* Na4Mg3Br10 [I4/mmm]: ML-r2SCAN+rVV10 shifted to the HSE06 gap long-wavelength refractive index 1.77
* Ag12Ge3Sb2S6F30 [P-3]: ML-r2SCAN shifted to the HSE06 gap long-wavelength refractive index 1.81
* KInBi4 [Pnma]: ML-r2SCAN+rVV10 shifted to the HSE06 gap long-wavelength refractive index 4.34
* NaSrBr3 [Pm-3m]: ML-r2SCAN shifted to the HSE06 gap + spin-orbit coupling long-wavelength refractive index 1.71
* Cd2AlPaO6 [P21/c]: ML-r2SCAN shifted to the HSE06 gap long-wavelength refractive index 2.07
* Mg2ScO2(AsO4) [C2/c]: ML-r2SCAN shifted to the HSE06 gap long-wavelength refractive index 1.76
* SbGe2Se2Co [Cmc21]: ML-r2SCAN+rVV10 shifted to the HSE06 gap long-wavelength refractive index 4.10
* AgSiTe2 [P43212]: ML-r2SCAN+rVV10 shifted to the HSE06 gap long-wavelength refractive index 3.24
* C7H4AgBrO3 [P21/c]: ML-r2SCAN+rVV10 shifted to the HSE06 gap long-wavelength refractive index 1.89
* ZnBa2Se2S [Cmc21]: ML-r2SCAN+rVV10 shifted to the HSE06 gap long-wavelength refractive index 2.28
* Ti2N3H [P3m1]: ML-r2SCAN shifted to the HSE06 gap long-wavelength refractive index 2.97
* K3Sr2TaWO9 [Pnma]: ML-r2SCAN shifted to the HSE06 gap long-wavelength refractive index 1.88
* CaCdF4 [Cmc21]: ML-r2SCAN shifted to the HSE06 gap long-wavelength refractive index 1.480
* Li4PdP2S8 [P-1]: ML-r2SCAN+rVV10 shifted to the HSE06 gap long-wavelength refractive index 2.27
* BaSrFe2Sb2O10 [P21/m]: ML-r2SCAN+U shifted to the HSE06 gap long-wavelength refractive index 1.96
* Rb6NiH8 [Fm-3m]: ML-r2SCAN shifted to the HSE06 gap long-wavelength refractive index 1.65